Estimates from a network trained on simulations for materials that may not exist (not simulated directly)

Crystal  Functional  Density [g/cm³]
melt-quenched amorphous Si0.95Sc0.05OxNy (N/(N+O) = 0.36)  an ML model of a learned potential  2.64